Within ML-r²SCAN+U+rVV10, C2H7MnO8N (space group Pmc21) is found to have a bulk elastic modulus of 30.6 GPa. Within ML-r²SCAN, AuAgRhLa₂ (space group P2₁/m, no. 11) is found to have a bulk elastic modulus of 68 GPa.